Estimates from a network trained on simulations (not first-principles results).

Calculations on Ga3Fe3Si2Ir2Rh2 [#8] with ML-r²SCAN yield a Fermi-level density of states of 0.359 per eV per atom.
With ML-r²SCAN, we obtain for Nd3RhPd2 [#65] a Fermi-level density of states of 0.591 per eV per atom.
With ML-r²SCAN, we obtain for Y3RhPt2AlGe2 [Amm2] a Fermi-level density of states of 0.457 per eV per atom.
With ML-r²SCAN, we obtain for Sc5Cu3 [#139] a Fermi-level density of states of 0.72 per eV per atom.
Calculations on AgCd2As6 [#24] with ML-r²SCAN yield a Fermi-level density of states of 0.325 per eV per atom.
With ML-r²SCAN, we obtain for Mo11V5 [Pm] a Fermi-level density of states of 0.525 per eV per atom.
Calculations on Rh2MnGa [#225] with ML-r²SCAN yield a Fermi-level density of states of 0.447 per eV per atom.
With ML-r²SCAN, we obtain for Sc16Sb6Te3S3 [#12] a Fermi-level density of states of 0.549 per eV per atom.